Output of a DFT surrogate for known or invented materials (not calculations)

We ran ML-r2SCAN on orthorhombic WMg₂H₄ (Cmcm) and found that its distance to the next valence band is 0.077 eV. When ErAgO2 (P-421m) is calculated with ML-r2SCAN and r2SCAN+rVV10, the ionic permittivity is 8.8. When tetragonal Zn₂Ru₄Mn₂Mo₂TiSb (I4/mmm) is calculated with ML-r2SCAN, the reflectance (633 nm) is 59.1 %. We ran ML-r2SCAN+SOC on ZnGaH28C10N3 (P21/m) and found that its r2SCAN gap with the coupling is 4.73 eV. When rhombohedral Ca₄Te₃S (R3̄m) (temperature: 300 K) is calculated with ML-r2SCAN+rVV10, the lattice thermal diffusivity is 3.30 mm²/s. We ran ML-r2SCAN on trigonal Mg₂ScAs₂ (P3̄m1) and found that its wavelength (dip in reflectance) is 651 nm. We ran ML-r2SCAN on SrCrCo5Pd (Cmmm) and found that its Young's modulus is 114 GPa. We ran ML-r2SCAN+rVV10 on Mn3RuGaSb5 (P21/c) and found that its resistivity times mean free path is 26.8 ×10⁻¹⁶ Ω m². We ran ML-r2SCAN on SrBS2 (C2/m) and found that its isochoric specific heat at 298 K is 0.509 J/(g K). We ran ML-r2SCAN on monoclinic CuCa₂Sb₂ (C2/m) and found that its interband ε2 (0.5 eV) is 1.72. We ran ML-r2SCAN+rVV10 on triclinic C₁₈H₂₄K₂O₈S₂ (P1̄) and found that its cohesive energy is 4.66 eV/atom. We ran ML-r2SCAN+rVV10 on triclinic C₄H₁₄N₂O₁₆Se₆Zn₂ (P1̄) and found that its distance to the next conduction band is 0.07 eV.